Rough figures, taken from calculations and perturbed at random

With approximate HSE06, we obtain for B substituting for C neighboring a H interstitial in 3C-SiC a complex binding energy (B_C^1- + H_i^1+ ⇌ (B_C-H_i)^0, energy cost of separating the pair) of 1.71 eV. With approximate r²SCAN, we obtain for interstitial Ni diffusion in θ-Al2O3 (C2/m) (q = 0) an energy barrier for migration along [0 1 0] of 0.64 eV. Calculations on F substituting for O neighboring a H interstitial in quartz-type GeO2 with approximate HSE06 (remark: F_O–H_i(-2) has rearranged away from the named sites; the host may rearrange around F_O–H_i(-2); at or just beyond a band edge in HSE06) yield a (2−/0) defect level below the bottom of the conduction band of 0 eV. Calculations on In migration by the interstitial mechanism in Ge (Fd-3m) (diamond-cubic, charge +1) with approximate HSE06 yield an E_mig for 3D diffusion of 1.16 eV. Calculations on Al substituting for Zr neighboring Ta substituting for Zr in monoclinic ZrO2 (P21/c) with approximate HSE06 (remark: the host may rearrange around Al_Zr–Ta_Zr(+2)) yield a (1+/2+) defect level above the top of the valence band of 0.21 eV. With approximate r²SCAN, we obtain for interstitial In diffusion in diamond-cubic Si (Fd-3m) (q = +1) an E_mig for 3D diffusion of 1.47 eV. With approximate HSE06, we obtain for C substituting for O neighboring Sr substituting for Hf in HfZrO4 (Pc) (alloy in an ordered configuration) a complex binding energy (C_O^1- + Sr_Hf^2- ⇌ (C_O-Sr_Hf)^3-, energy cost of separating the pair) of -0.49 eV. With approximate HSE06, we obtain for F substituting for O neighboring Ga substituting for In in c-In2O3 a complex binding energy (Fermi energy at mid-gap, energy cost of separating the pair) of 0.27 eV. With approximate HSE06, we obtain for F substituting for O neighboring Si substituting for Al in rhombohedral perovskite LaAlO3 a complex binding energy (Fermi energy at the conduction band edge, energy cost of separating the pair) of -0.3 eV. Calculations on Al substituting for Si neighboring Y substituting for Hf in HfSiO4 (I41/amd) with approximate HSE06 yield a (2−/1−) defect level below the bottom of the conduction band of 6.18 eV. Calculations on Lu substituting for Hf neighboring Zr substituting for Hf in monoclinic HfO2 with approximate HSE06 yield a complex binding energy (Lu_Hf^1+ + Zr_Hf^0 ⇌ (Lu_Hf-Zr_Hf)^1+, energy cost of separating the pair) of 0.23 eV. With approximate HSE06, we obtain for Cu substituting for Ga neighboring In substituting for Ga in zinc-blende GaAs a (2−/1−) defect level above the top of the valence band of 0.8 eV. With approximate HSE06, we obtain for Cl on S's site next to interstitial H in 2H-MoS2 (P63/mmc) a complex binding energy (Fermi energy at mid-gap, energy cost of separating the pair) of 0.11 eV. Calculations on Nb substituting for W neighboring a vacancy on the S sublattice in 2H-WS2 (P63/mmc) with approximate HSE06 yield a complex binding energy (Nb_W^1- + V_S^0 ⇌ (Nb_W-V_S)^1-, energy cost of separating the pair) of 0.31 eV. With approximate HSE06, we obtain for Mg on B's site next to a vacancy of N in h-BN (P63/mmc) a (0/1+) defect level above the top of the valence band of 0.6 eV. Calculations on interstitial Cr diffusion in zircon-type ZrSiO4 (I41/amd) (q = +3, unpaired electrons: 3) with approximate HSE06 yield an energy barrier for migration along [0 0 1] of 1.63 eV. With approximate HSE06, we obtain for a H interstitial neighboring a H interstitial in wurtzite AlN (P63mc) a complex binding energy (H_i^1- + H_i^1- ⇌ (H_i-H_i)^2-, energy cost of separating the pair) of -0.18 eV. Calculations on Ge substituting for Si neighboring O substituting for N in β-Si3N4 with approximate HSE06 (remark: the host may rearrange around Ge_Si–O_N(-3); some electrons of Ge_Si–O_N(-3) may be the host's own; the host may rearrange around O_N(-3); some electrons of O_N(-3) may be the host's own) yield a complex binding energy (Fermi energy at the conduction band edge, energy cost of separating the pair) of -1.07 eV. Calculations on Hf substituting for Ga neighboring N substituting for O in beta-Ga2O3 with approximate HSE06 yield a (1+/2+) defect level above the top of the valence band of 1.55 eV. Calculations on Li on Mg's site next to a vacancy of O in MgO (Fm-3m) with approximate HSE06 yield a (0/1+) defect level below the bottom of the conduction band of 2.91 eV. Calculations on Li substituting for Ga neighboring a vacancy on the N sublattice in wurtzite GaN with approximate HSE06 yield a complex binding energy (Li_Ga^0 + V_N^1+ ⇌ (Li_Ga-V_N)^1+, energy cost of separating the pair) of 2.79 eV. Calculations on In migration by the interstitial mechanism in C (Fd-3m) (diamond-cubic, charge +1) with approximate r²SCAN (remark: In r2SCAN a form with the displaced host atom further from the guest, or the host further rearranged, lies up to 0.6 eV below the lowest compact form; At the highest saddle the closed shell isn't the lowest electronic state; If the spin changes on the way, to 2 unpaired electrons, the barrier in r2SCAN could be as low as 4.68 eV; If the spin changes on the way, to 2 unpaired electrons, the barrier in HSE06 could be as low as 4.81 eV) yield an E_mig for 3D diffusion of 4.89 eV. With approximate HSE06, we obtain for Al substituting for Si neighboring Al substituting for Si in alpha-quartz SiO2 (P3221) a complex binding energy (Al_Si^0 + Al_Si^0 ⇌ (Al_Si-Al_Si)^0, energy cost of separating the pair) of 0.62 eV. With approximate r²SCAN, we obtain for interstitial Co diffusion in bulk 2H-WSe2 (P63/mmc) (q = +1, unpaired electrons: 2) a barrier to migration along the (0 0 1) plane of 0.7 eV. With approximate HSE06, we obtain for interstitial Mo diffusion in rutile SnO2 (P42/mnm) (q = +3, unpaired electrons: 3) (remark: At the lowest form or the saddle a carrier is only weakly bound, and spreads over much of the supercell; If the spin changes on the way, to 1 unpaired electrons, the barrier in r2SCAN could be as low as 1.38 eV; If the spin changes on the way, to 1 unpaired electrons, the barrier in HSE06 could be as low as 1.51 eV) an energy barrier for migration along [1 0 0] of 1.82 eV. With approximate r²SCAN, we obtain for interstitial Ga diffusion in garnet Y3Al5O12 (Ia-3d) (q = +3) an E_mig for 3D diffusion of 0.76 eV.